{"compound": "rhombohedral Ba₂Ir₃Ge", "space_group": "R3̄m", "method": "ML-r2SCAN", "interband ε2 (1 eV)": 38.5}
{"compound": "triclinic Lu₄In₃B₃Se₄S₁₁", "space_group": "P1̄", "method": "ML-r2SCAN", "hole density of states mass [m_e]": 2.85}
{"compound": "Li2PbGeSe3S", "space_group": "Cm", "method": "ML-r2SCAN", "predicted least direct gap [eV]": 1.92}
{"compound": "I4/mmm MoSi2(001) on R-3m B6O(0001), fit 2", "method": "ML-r2SCAN+rVV10", "shortest distance across [Å]": 1.96}
{"compound": "Mg2Zn3Ga10", "space_group": "Aea2", "method": "ML-r2SCAN", "absorption of a small sphere in water (400 to 700 nm) [μm²/μm³]": 4.35}
{"compound": "orthorhombic ScCa₃Si₄", "space_group": "Immm", "method": "ML-r2SCAN", "lowest plasmon [eV]": 13.8}
{"compound": "monoclinic Li₂₁Ga₁₄SiNi₃", "space_group": "C2/m", "method": "ML-r2SCAN", "interband ε2 (2 eV)": 12.7}
{"compound": "SnO₂ (101) on top of AlInN₂ (010) [wurtzite (10-10)]", "method": "ML-r2SCAN+rVV10", "interface dipole [eV]": 1.24}
{"compound": "AlAs₁₋ₓSbₓ (x = 0.625)/In₀.₃₁₂₅Al₀.₆₈₇₅As₀.₅₆₂₅Sb₀.₄₃₇₅ interface, coherently strained to (001)-oriented InP", "method": "ML-HSE06+SOC", "predicted first layer's gap [eV]": 1.40}
{"compound": "tetragonal Y₉Ag₅Pt₄", "space_group": "P4/mmm", "method": "ML-r2SCAN", "lowest plasma frequency [eV]": 3.86}
{"compound": "monoclinic Ru₁₂PdCu₂", "space_group": "C2/m", "method": "ML-r2SCAN", "size of the spin polarisation at Fermi level [%]": 2.4}
{"compound": "orthorhombic Sc₃HfP₄", "space_group": "Cmmm", "method": "ML-r2SCAN", "permittivity at 633 nm (ε1)": 8.6}